Machine-learning estimates, not calculations

surrogate r2SCAN+rVV10 predicts that I41/amd TiO2(101) on Fddd Sc2S3(001) has a work of separation (WoS) of 1.12 J/m^2.

surrogate r2SCAN+rVV10 predicts that a film of Fm-3m Pb (110) on P-6m2 WC (11-20) has a work of separation (WoS) of 2.21 J/m^2.

surrogate r2SCAN+rVV10 predicts that Pnma LaAsTe(001) on P63/mmc Li3P(10-10) has a work of separation (WoS) of 1.36 J/m^2.

surrogate r2SCAN+rVV10 predicts that a film of Fm-3m Cs2TeCl6 (110) on Pca21 HfO2 (110) has a work of separation (WoS) of 0.44 J/m^2.

surrogate r2SCAN+rVV10 predicts that a film of P63/mmc Cd (10-10) on F-43m InP (110) (remark: this method failed a lab check: work of separation) has a work of separation (WoS) of 0.82 J/m^2.

surrogate r2SCAN+rVV10 gives a film of P41212 Ti5Si4 (001) on F-43m BP (100) (remark: this method failed a lab check: work of separation) a work of separation (WoS) of 4.19 J/m^2.

surrogate r2SCAN+rVV10 predicts that a film of Fd-3m YPt2 (110) on F-43m BP (110) (remark: this method failed a lab check: work of separation) has a work of separation (WoS) of 2.68 J/m^2.

surrogate r2SCAN+rVV10 predicts that a film of Im-3m Li (100) on P213 RuSi (110) (remark: this method failed a lab check: work of separation) has a work of separation (WoS) of 2.59 J/m^2.

surrogate r2SCAN+rVV10 gives a film of P42/nmc HfO2 (101) on P63mc InN (0001)A a work of separation (WoS) of 1.88 J/m^2.

surrogate r2SCAN+rVV10 gives a film of F-43m ZnS (110) on Imma Ca3GeO (121) a work of separation (WoS) of 1.39 J/m^2.

surrogate r2SCAN+rVV10 predicts that I4/mmm WSi2(001) on Cmcm Ca3VN3(100) (remark: this method failed a lab check: work of separation) has a work of separation (WoS) of 1.31 J/m^2.

surrogate r2SCAN+rVV10 predicts that a film of Pm-3m TiIr3 (110) on Pna21 ZnGeN2 (010) (remark: this method failed a lab check: work of separation) has a work of separation (WoS) of 2.88 J/m^2.

surrogate r2SCAN+rVV10 gives a film of P4/nmm TaMoN (001) on C2/m Nb6C5 (11-1) a work of separation (WoS) of 2.64 J/m^2.

surrogate r2SCAN+rVV10 gives P213 PtAl(111) on 4H SiC(10-10) (remark: this method failed a lab check: work of separation) a work of separation (WoS) of 3.37 J/m^2.

surrogate r2SCAN+rVV10 gives a film of R-3 La4Ti3O12 (0001) on C2/c SrGa4O7 (100) a work of separation (WoS) of 2.22 J/m^2.

surrogate r2SCAN+rVV10 gives a film of C2/m TaSb2 (20-1) on Fd-3m Ge (100) (remark: this method failed a lab check: work of separation) a work of separation (WoS) of 1.17 J/m^2.